Predictions of a model fitted to DFT for real and hypothetical materials (not calculations):

## Zr5AgCr6 (Immm)
ML-DFT (r2SCAN) results
predicted Eg: 0.00 eV

## Sr3Y3ErAg3Se6S5 (P-1)
ML-vdW-DF3-opt2 results
remark: 4f levels left out
predicted Eg: 0.00 eV

## C7H3BrFSrO3 (P21)
ML-r2SCAN+rVV10 results
predicted Eg: 3.32 eV

## Pr2MgGe2 (P4/mbm)
ML-DFT (r2SCAN) results
remark: 4f levels left out
predicted Eg: 0.00 eV